Surrogate-model predictions

Calculations on Be on In's site next to Zn on In's site in bixbyite In2O3 in Ia-3 with ML-predicted HSE (remark: shallow levels aren't counted) yield a (+/0) level's depth below the conduction band minimum of 1.71 eV.

Calculations on Be on Al's site next to S on O's site in alpha-Al2O3 in R-3c with ML-predicted HSE (remark: shallow levels aren't counted) yield a (5+/3+) level relative to the valence band maximum of 0.41 eV.

Calculations on the Pd-Re pair (Pd_C–Re_C) in 4H-carborundum in P63mc, #186 with ML-estimated HSE (remark: shallow levels aren't counted) yield a (3+/2+) level's depth below the conduction band minimum of 2.38 eV.

With ML-HSE, we obtain for Ba on Zr's site next to Nb on Zr's site in monoclinic ZrO2 in P21/c a binding energy (energy released on pairing) for EF at midgap of 0.64 eV.

Calculations on diffusion of the N_O-Vac_O complex in monoclinic hafnium(IV) oxide in P21/c, #14 (q = +1) with estimated r²SCAN yield a migration barrier of 2.26 eV.

With estimated HSE, we obtain for diffusion of the Ga_O-Vac_O complex in rutile tin(IV) oxide in P42/mnm, #136 (q = +1) a migration barrier of 2.76 eV.

Calculations on P on Si's site next to interstitial Na in α-quartz SiO2 in P3221 with ML-HSE yield a binding energy (energy released on pairing) for P_Si• + Na_i• → (P_Si-Na_i)•• of -1.29 eV.

With ML-predicted HSE, we obtain for the Ag-vacancy pair (Ag_Ge–Vac_Si) in zinc-blende Si0.5Ge0.5 (modeled as an ordered alloy) a binding energy (energy released on pairing) for Ag_Ge× + Vac_Si• → (Ag_Ge-Vac_Si)• of 1.81 eV.

Calculations on diffusion of the Re_Mg-Vac_Mg complex in MgO (magnesium monoxide) (q = -2) with ML-estimated r²SCAN yield a migration barrier of 2.59 eV.

With ML-predicted HSE, we obtain for the Si-Ti pair (Si_Be–Ti_Be) in bromellite (beryllium monoxide) (remark: shallow levels aren't counted) a (0/2-) level relative to the valence band maximum of 8.09 eV.

With ML-estimated HSE, we obtain for the I-I pair (I_Ge–I_Ge) in Ge (germanium) (remark: shallow levels aren't counted) a (2+/0) level relative to the valence band maximum of 0.67 eV.

Calculations on Ca on Si's site next to interstitial Li in β-Si3N4 in P63/m with ML-HSE yield a binding energy (energy released on pairing) for Ca_Si× + Li_i• → (Ca_Si-Li_i)• of 0.79 eV.